Output of a DFT surrogate for possibly hypothetical materials (not simulated directly)

Calculations on a neutral Zn vacancy in RuZn6 (Cmcm) (Zn-rich) with ML-DFT (r2SCAN) yield an E_form of 0.87 eV.

Calculations on V_Te^{0} in BiAu9TeSe8 (P4/mmm) (μ_Te at the Te-rich limit) with ML-DFT (r2SCAN) yield an E_form of 0.69 eV.

With ML-hybrid DFT (HSE06), we obtain for AlIn3AsN3 (P1) an ε∞ of 7.49.

Calculations on Pt5Ga3 on GaN(0001) with ML-r2SCAN with HSE06 band edges (remark: this method failed a lab check) yield a Schottky barrier Φn of 1.30 eV.

Calculations on Cr/As site exchange in Cr5As3 (I4/mcm) (charge: 0) with ML-DFT (r2SCAN) yield a formation energy of a close antisite pair of 2.19 eV.

Calculations on Yb7O13(103) (P-1) with ML-RPBE yield a ΔE_S (RPBE) of -0.14 eV.

With ML-HSE06 on a learned potential's paths, we obtain for interstitial aluminum diffusion in PbAl2S4 (Cccm) (ion charge: 2, path: the easiest) a migration energy barrier of 0.97 eV.

Calculations on amorphous Ta0.62Si0.34Mg0.04O2.27 with ML-DFT (r2SCAN) (remark: a learned potential made the glass) yield a predicted bandgap energy with band tails included of 3.78 eV.

Calculations on Ba0.5Pb0.5Hf0.25Sn0.75O3/CaHfO3 on BaTiO3(001) with an ML model of a dielectric-dependent hybrid + SOC (remark: this method failed a lab check) yield a valence band discontinuity ΔEv (positive if higher in Ba0.5Pb0.5Hf0.25Sn0.75O3) of 0.48 eV.

With ML-DFT (PBEsol), we obtain for Ta3Cr3Co2Sn4C2 (Pmmn) a predicted E_gap of 0.00 eV.

With ML-DFT (r2SCAN), we obtain for SrRuIrO6 (P312) a CBM effective mass of 3.8 mₑ.

With ML-DFT (r2SCAN), we obtain for ScAg6Sn(201) (P4/mmm) a work function φ of 4.20 eV.

With ML-r2SCAN+rVV10 with HSE06 band edges, we obtain for PbZrO3(001) (Pbam) deposited on MoSe2(0001) (P63/mmc) a valence band discontinuity ΔEv (positive if higher in PbZrO3) of -0.42 eV.

Calculations on La2Ru2Si2Pt(001) (C2/m) with ML-DFT (r2SCAN) yield a work function φ of 2.47 eV.

Calculations on HgAl2Se2 (R-3m) with ML-r2SCAN+rVV10 yield a modulus of rigidity of 14.3 GPa.

With an ML model of a dielectric-dependent hybrid + SOC, we obtain for LaAl0.5Lu0.5O3/KTaO3 on PrScO3(001) (remark: this method failed a lab check) a conduction band discontinuity ΔEc (positive if higher in KTaO3) of -2.99 eV.